Calculated results with some random noise added

| Formula | Symmetry | System | Theory | Binding energy of the neutral pair [eV] |
|---|---|---|---|---|
| bixbyite In2O3 | Ia-3 | Ga on In's site next to W on In's site | approximate HSE06 | 0.07 |